# ML estimates for real and hypothetical materials

Zn$_{3}$MnTe$_{4}$ (zinc manganese telluride) (space group #4), Li$_{Te}$ center by ML-r2SCAN with HSE06 band edges (remark: further charges may be stable) => charge-state transition level (0/−1) referenced to the VBM 1.3 eV
BeSiAs$_{2}$ (space group #122), Ge$_{As}$ center by ML-r2SCAN with HSE06 band edges (remark: further charges may be stable) => charge-state transition level (0/−1) referenced to the VBM 0.4 eV